ML estimates for possibly hypothetical materials

Calculations on AuRhCd5SrBa3 (space group Pnma, No. 62) with ML-DFT-r2SCAN yield a density of 6.72 g/cm³.